formula; space group; system; functional; remark; result
Ga2(SeO3)2(SeO4); C2/c; -; ML-r2SCAN; -; mean linear thermal expansion at 300 K 11 ppm/K
K2MoO4; Fd-3m; -; ML-r2SCAN; without LO-TO splitting; top optical phonon 922 cm⁻¹
PbZr0.75Ge0.25O3/SrSnO3 on Ba0.5Sr0.5HfO3(001); -; -; an ML model of a dielectric-dependent hybrid with spin–orbit coupling; this method failed a lab check; hole barrier from the first layer into the second 1.3 eV
LaCuW2O8; P-1; -; ML-r2SCAN; -; mean lattice thermal conductivity with one isotope of each element at 300 K by the Boltzmann equation in r2SCAN 1.9 W/(m K)
In0.8125Ga0.1875As/In0.25Al0.75As0.5625Sb0.4375 on InP(001); -; -; ML-HSE06 with spin–orbit coupling; this method failed a lab check; electron barrier from the first layer into the second 1.1 eV
Y3EuO7; P-1; Eu_Y–Y_Eu double antisite, charge: 0; ML-r2SCAN; -; energy to exchange two nearby atoms 0.5 eV
CaB3S4; P6222; Ca migration by the interstitial mechanism, charge: 2, path: the easiest; ML-r2SCAN on a learned potential's paths; -; migration barrier 1.0 eV
AcB4; P4/mbm; -; ML-r2SCAN; -; resistivity at 300 K 20 μΩ cm
MgPd8In2; P-6m2; -; ML-r2SCAN; -; predicted band gap 0.0 eV
Pt3Ir5; Cmmm; (221) surface; an ML model of the study of adsorption in HSE06 (starting from r2SCAN's structures); -; adsorption energy of H by HSE06 -0.7 eV
MgAlPS; R3m; at 300 K; ML-r2SCAN; -; isotopically pure lattice thermal conductivity 43 W/(m K)
Ag3SnP7; P21/m; Ag and Sn on each other's sites, charge: 0; ML-r2SCAN; -; energy to exchange two nearby atoms 0.7 eV
a-Hf0.9Lu0.1O1.95 gate dielectric on 4H-SiC; -; -; ML-r2SCAN with hybrid band edges; "a learned potential made the glass; this method failed a lab check"; electron barrier 0.8 eV
RbZn2(HVO4)(VO4); P-1; at 300 kelvin; ML-r2SCAN; -; isotopically pure lattice thermal conductivity 1.2 W/(m K)
Sc6Co5Ru; Immm; -; ML-r2SCAN; -; bulk modulus 107 GPa
Sr3Ga2O6; I4/mmm; lanthanum substituting for strontium, Δμ at the growth limit of lowest defect ΔH_f; ML-r2SCAN with HSE06 band edges; further charges may be stable; formation energy with Fermi level in mid gap -1.3 eV
orthorhombic titanium digermanide (001)/orthorhombic AlGaN2(100) [wurtzite (11-20)], lattice match 3; -; -; ML-r2SCAN+rVV10 with HSE06 band edges; this method failed a lab check; electron barrier 1.9 eV
Hf2MoGa; P4/mmm; -; ML-r2SCAN; -; predicted band gap 0.0 eV
Ca36Mn9Sn3O8; P-42m; -; ML-HSE06 with spin-orbit coupling; -; predicted band gap 0.0 eV
titanium disilicide (111) (Fddd)/cubic YAG(110); -; -; ML-r2SCAN+rVV10 with HSE06 band edges; this method failed a lab check; electron barrier 2.0 eV
BaCu3In3; Pmmn; -; ML-r2SCAN; -; predicted band gap 0.0 eV
Al2O3-SiO2-Ta2O5 glass (41.3 mol% SiO2 and 13.5 mol% Ta2O5, balance Al2O3); -; -; an ML model of a learned potential; -; density 3.6 g/cm³
IGaH2; Cmcm; -; ML-r2SCAN; -; static permittivity 8
Ni(001) on Zr-ended CaZrO3(010) (orthorhombic perovskite structure); -; -; ML-r2SCAN+rVV10; this method failed a lab check; work of separation 1.8 J/m²
Ni2InAl (331); Fm-3m; -; ML-r2SCAN; -; work function 4.5 eV
BaZn3 (20-21); P6_3/mmc; -; ML-r2SCAN; -; work function 2.8 eV
Au3Cu/a-HfO2; -; -; ML-r2SCAN; "a learned potential made the glass; this method failed a lab check"; effective work function 4.6 eV
VRe/a-HfO2; -; -; ML-r2SCAN; "a learned potential made the glass; this method failed a lab check"; effective work function 3.9 eV
AlP0.8125Sb0.1875/Si0.3125Ge0.6875 heterojunction, strained to GaAs0.9375Sb0.0625 (001); -; -; ML-HSE06 with spin–orbit coupling; this method failed a lab check; electron barrier from the first layer into the second 0.2 eV
Ba2Sr2InSbO; P2_1/m; -; ML-r2SCAN+rVV10; -; bulk modulus 34 GPa
Cd3TeO5 (001); P2_1; -; ML-r2SCAN; -; ionization potential 5.7 eV
Fe17Ge7; P4/mmm; -; ML-r2SCAN; -; bulk modulus 151 GPa